Values estimated by a neural network for real and hypothetical materials

We ran ML-r2SCAN+rVV10 on Cs2GeO4 [C2/m] and found that its vibrational free energy F_vib at T = 600 K is -123 meV atom⁻¹.
When CrS2 [R3m] is calculated with ML-r2SCAN+rVV10, the vibrational free energy F_vib at T = 600 K is -69 meV atom⁻¹.
We ran ML-r²SCAN on Li4Be3(PO4)3Cl [P-43n] and found that its vibrational free energy F_vib at T = 600 K is 22 meV atom⁻¹.
When Li4SnTe4 [Pnma] is calculated with ML-r²SCAN, the vibrational free energy F_vib at T = 600 K is -187 meV atom⁻¹.
When Tm3As2S3 [Amm2] is calculated with ML-r2SCAN+rVV10, the vibrational free energy F_vib at T = 600 K is -154 meV atom⁻¹.
When Mo7H7PbO6Zn [C2/c] is calculated with ML-r2SCAN+rVV10, the vibrational free energy F_vib at T = 600 K is 12 meV atom⁻¹.
When HfSiAs2S7 [Imm2] is calculated with ML-r2SCAN+rVV10, the vibrational free energy F_vib at T = 600 K is -127 meV atom⁻¹.
We ran ML-r²SCAN on Ag2SnGeS4 [Pc] and found that its vibrational free energy F_vib at T = 600 K is -183 meV atom⁻¹.
When Cu4HfS4 [I-42m] is calculated with ML-r²SCAN, the vibrational free energy F_vib at T = 600 K is -155 meV atom⁻¹.
We ran ML-r²SCAN on Li4Cd2Si3O10 [C2/c] and found that its vibrational free energy F_vib at T = 600 K is -14 meV atom⁻¹.
We ran ML-r²SCAN on TiAlPd2Rh2 [P4/nmm] and found that its vibrational free energy F_vib at T = 600 K is -140 meV atom⁻¹.
We ran ML-r2SCAN+rVV10 on TaTe2 [P-6m2] and found that its vibrational free energy F_vib at T = 600 K is -200 meV atom⁻¹.
We ran ML-r2SCAN+rVV10 on Pt2GeS6 [C2/m] and found that its vibrational free energy F_vib at T = 600 K is -96 meV atom⁻¹.
We ran ML-r²SCAN on NiNbON [P4/nmm] and found that its vibrational free energy F_vib at T = 600 K is -53 meV atom⁻¹.
We ran ML-r2SCAN+rVV10 on Y12Sc8Sb15As5 [P21] and found that its vibrational free energy F_vib at T = 600 K is -179 meV atom⁻¹.
We ran ML-r2SCAN+U on FePtO2 [R-3m] and found that its vibrational free energy F_vib at T = 600 K is -64 meV atom⁻¹.
We ran ML-r2SCAN+rVV10 on KGd2CuSe4 [Cmcm] and found that its vibrational free energy F_vib at T = 600 K is -199 meV atom⁻¹.
When RhGaV3Se8 [R3m] is calculated with ML-r²SCAN, the vibrational free energy F_vib at T = 600 K is -147 meV atom⁻¹.
When C10H14B2Cl4MnN2La4 [P-1] is calculated with ML-r2SCAN+rVV10, the vibrational free energy F_vib at T = 600 K is 77 meV atom⁻¹.
We ran ML-r²SCAN on Mg2Zr3O8 [C2/m] and found that its vibrational free energy F_vib at T = 600 K is -38 meV atom⁻¹.
We ran ML-r²SCAN on Li3InSiO5 [Pna21] and found that its vibrational free energy F_vib at T = 600 K is -10 meV atom⁻¹.
When (TiH4)2S2O8 [P2_1/c] is calculated with ML-r2SCAN+rVV10, the vibrational free energy F_vib at T = 600 K is 76 meV atom⁻¹.
We ran ML-r²SCAN on La8RhPt2O14 [C2] and found that its vibrational free energy F_vib at T = 600 K is -100 meV atom⁻¹.
We ran ML-r2SCAN+rVV10 on Zn2Sn2AsP3 [C2] and found that its vibrational free energy F_vib at T = 600 K is -136 meV atom⁻¹.
When V16S7 [I-43m] is calculated with ML-r²SCAN, the vibrational free energy F_vib at T = 600 K is -79 meV atom⁻¹.
We ran ML-r²SCAN on KAuO2 [I4122] and found that its vibrational free energy F_vib at T = 600 K is -104 meV atom⁻¹.
When BiInO3 [R3c] is calculated with ML-r²SCAN, the vibrational free energy F_vib at T = 600 K is -96 meV atom⁻¹.
When Hg(C2H8N2)(C2O4) [C2/m] is calculated with ML-r2SCAN+rVV10, the vibrational free energy F_vib at T = 600 K is 121 meV atom⁻¹.
When SrTiSi3O9 [P-6c2] is calculated with ML-r²SCAN, the vibrational free energy F_vib at T = 600 K is -4 meV atom⁻¹.
We ran ML-r2SCAN+rVV10 on AgC2Te2H4S [P1] and found that its vibrational free energy F_vib at T = 600 K is 18 meV atom⁻¹.
We ran ML-r²SCAN on La3BaGaS7 [P6_3] and found that its vibrational free energy F_vib at T = 600 K is -155 meV atom⁻¹.
We ran ML-r²SCAN on FeAs [F-43m] and found that its vibrational free energy F_vib at T = 600 K is -142 meV atom⁻¹.